Estimates, from a fitted model

Columns: ML-estimated heat of formation [eV/atom]; ML-estimated melting temperature [kelvin]; ML-estimated shear modulus [GPa]; ML-estimated atomic volume Ω [Å³]; ML-estimated thermal conductivity λ [W/(m K)]
RhEu, -0.53 1400 26.9 21.8 15.2
AlF2, -3.18 690 21.0 13.49 4.70
Rb6SnSO8, -1.95 1100 15.6 19.53 0.83
Na3Ga2, -0.11 700 12.4 24.6 30.3
Ta2GeS6, -0.88 1300 28.2 20.7 2.62
PrCu0.63Co0.37O2.968, -2.41 1700 59 11.55 2.65
Sc3La4O2, -1.43 1800 38.1 24.1 15.4
VNa3O4, -2.31 1200 24.0 13.60 2.62
AlCaSiS4F, -1.87 1300 30.9 19.35 1.87
AsC2, 0.57 940 28.0 15.18 39.4
Ru2AlHf, -0.80 2300 110 15.04 39.4
AgO2, 0.08 880 33.1 12.13 13.6
Sm2Sr3S3O15, -2.81 1500 36.1 13.22 1.69
HgZrN2, -0.79 1700 51 14.68 7.8
InGe3Mo5, -0.12 1800 92 15.89 8.4
NaPd2, -0.19 1300 38.0 17.42 51
Ag5Hf2F13, -2.58 870 13.4 13.95 0.87
Cs2Se, -1.32 920 5.8 44.1 0.78
B2O9Si3, -2.98 1300 58 11.56 8.1
CuSi, -0.04 940 60 14.02 46.2
NNa4FeS2O8, -1.76 900 22.1 12.84 1.61
BSeI, -0.12 640 8.2 29.2 4.24
Pd2C (Fm-3m), 0.11 1500 46.5 12.27 26.7
CoLu4BaO8, -3.36 2200 70 13.44 1.96